Estimated by a model fitted to DFT

Within ML-estimated r2SCAN+rVV10, ScB2(11-20) on top of Cu3Sn(100) is found to have a work of interfacial separation of 3.1 J/m².
HgIn(01-12) on top of NaBiO3(0001) was studied in ML-estimated r2SCAN+rVV10 (remark: this method failed a lab check: work of separation), where its work of interfacial separation equals 1.3 J/m².
Cs2PbCl6(100) on top of cubic ZnS(110) was studied in ML-estimated r2SCAN+rVV10, where its work of interfacial separation equals 0.2 J/m².
a film of Pb(111) on TiSi(001) (FeB type) was studied in ML-estimated r2SCAN+rVV10 (remark: this method has passed no lab check, and failed one on pairs that react), where its work of separation (WoS) equals 1.4 J/m².
Within ML-estimated r2SCAN+rVV10, Au(001) on CaZrO3(001) (orthorhombic perovskite structure) (remark: this method failed a lab check: a work of adhesion's change between two substrates) is found to have a work of separation (WoS) of 0.9 J/m².
monoclinic MoO2(010) on top of Bi2MoO6(120) was studied in ML-estimated r2SCAN+rVV10 (remark: this method failed a lab check: work of separation), where its work of interfacial separation equals 1.7 J/m².
LaPb3(100) on top of Ca4Bi2O(001) was studied in ML-estimated r2SCAN+rVV10 (remark: this method failed a lab check: work of separation), where its work of interfacial separation equals 1 J/m².
PbTi3O7(101) on top of Si(111) was studied in ML-estimated r2SCAN+rVV10, where its work of interfacial separation equals 1.5 J/m².
Within ML-estimated r2SCAN+rVV10, I4/mmm NbGa3(101) on Fd-3m SrPd2(100) is found to have a work of interfacial separation of 2.7 J/m².
Within ML-estimated r2SCAN+rVV10, I4/mmm In(110) on Pm-3n V3Si(100) is found to have a work of interfacial separation of 2.5 J/m².
a film of Al(001) on LaGaO3(120) (orthorhombic perovskite type) was studied in ML-estimated r2SCAN+rVV10 (remark: this method failed a lab check: a work of adhesion's change between two substrates), where its work of separation (WoS) equals 1.3 J/m².
ScGe(001) on top of Na(100) was studied in ML-estimated r2SCAN+rVV10, where its work of interfacial separation equals 0.9 J/m².
Within ML-estimated r2SCAN+rVV10, I4/mmm Mn2Au(103) on Im-3m W(100) is found to have a work of interfacial separation of 4 J/m².
Within ML-estimated r2SCAN+rVV10, F-43m CuCl(110) on Cmcm Ta3N5(001) is found to have a work of interfacial separation of 1.3 J/m².
NdNbO4(010) on top of tetragonal ZrO2(101) was studied in ML-estimated r2SCAN+rVV10, where its work of interfacial separation equals 1.6 J/m².
Within ML-estimated r2SCAN+rVV10, TiRe(110) on top of TiAl3(112) is found to have a work of interfacial separation of 4.8 J/m².
BaNbO3(100) on top of IrSi(011) was studied in ML-estimated r2SCAN+rVV10, where its work of interfacial separation equals 2.2 J/m².
Ni3Si(111) on top of tetragonal MoO2(100) was studied in ML-estimated r2SCAN+rVV10, where its work of interfacial separation equals 1.3 J/m².
F-43m InP(110) on R-3m NiCl2(0001) was studied in ML-estimated r2SCAN+rVV10, where its work of interfacial separation equals 0.2 J/m².
Nb3Si2(100) on top of ScVO4(101) was studied in ML-estimated r2SCAN+rVV10 (remark: this method failed a lab check: work of separation), where its work of interfacial separation equals 1.9 J/m².
Within ML-estimated r2SCAN+rVV10, SnO2(110) on top of GeS(100) is found to have a work of interfacial separation of 0.7 J/m².
F-43m AlP(100) on C2/m As2Te3(001) was studied in ML-estimated r2SCAN+rVV10, where its work of interfacial separation equals 1.1 J/m².
Pm-3m BaSnO3(100) on R-3m RbLuS2(0001) was studied in ML-estimated r2SCAN+rVV10, where its work of interfacial separation equals 0.6 J/m².
Within ML-estimated r2SCAN+rVV10, Fm-3m Li2Se(110) on Pa-3 PtP2(110) is found to have a work of interfacial separation of 1.1 J/m².
Within ML-estimated r2SCAN+rVV10, Ti(0001) on Al2O3(11−20) (corundum structure) (remark: this method failed a lab check: a work of adhesion's change between two substrates) is found to have a work of separation (WoS) of 2.7 J/m².
Within ML-estimated r2SCAN+rVV10, P-3m1 Ni2In3(10-10) on R-3m Ca2AsI(0001) (remark: this method failed a lab check: work of separation) is found to have a work of interfacial separation of 0.3 J/m².
Within ML-estimated r2SCAN+rVV10, V3B4(110) on top of La2O2Te(103) (remark: this method failed a lab check: work of separation) is found to have a work of interfacial separation of 1.4 J/m².
Cu(100) on top of YB2(10-10) was studied in ML-estimated r2SCAN+rVV10, where its work of interfacial separation equals 4 J/m².
Fm-3m Ag(100) on Fm-3m ScB12(110) was studied in ML-estimated r2SCAN+rVV10, where its work of interfacial separation equals 2.3 J/m².
Ta4N5(001) on top of CuGaO2(01-12) was studied in ML-estimated r2SCAN+rVV10 (remark: this method failed a lab check: work of separation), where its work of interfacial separation equals 1.4 J/m².
Within ML-estimated r2SCAN+rVV10, Mo2N(001) on top of Y3Ge5(010) is found to have a work of interfacial separation of 2.2 J/m².
TiH2(101) on top of CuAl2(211) was studied in ML-estimated r2SCAN+rVV10, where its work of interfacial separation equals 1.9 J/m².